Compound & Symmetry & Method & Resistivity times mean free path along best axis [×10⁻¹⁶ Ω m²] \\
\hline
TiNi5Al2 & I4/mmm & ML-r²SCAN & 15.9 \\
monoclinic titanium iron arsenide Ti₂FeAs & Cm & ML-r²SCAN & 21.9 \\
monoclinic Zr₁₃Ni₂PN₈ & Cm & ML-r²SCAN & 18.0 \\
orthorhombic scandium zirconium copper germanide Sc₂ZrCu₄Ge₄ & Immm & ML-r²SCAN & 19.6 \\
tetragonal lanthanum scandium rhodium germanide La₂ScRh₃Ge₄ & P4̄m2 & ML-r²SCAN & 11.3 \\
orthorhombic ordered In₀.₅Al₀.₅Pr & Cmcm & ML-r²SCAN & 24.4 \\
orthorhombic Sc₂₂Ni₂₄Sb₆As₁₇ & Cmme & ML-r²SCAN & 24.1 \\
tetragonal intermetallic HfMg₁₃Ti₂Pt₂ & I4/mmm & ML-r²SCAN & 20.4 \\
orthorhombic CAg₄ & Immm & ML-r²SCAN & 14.2 \\
monoclinic lithium gallium germanide Li₂GaGe₆ & C2/m & ML-r²SCAN & 25.7 \\
orthorhombic intermetallic La₄Pd & Fdd2 & ML-r²SCAN & 30.0 \\
tetragonal calcium yttrium indium silicide CaY₅In₁₂Si₃ & P4̄ & ML-r²SCAN & 23.4 \\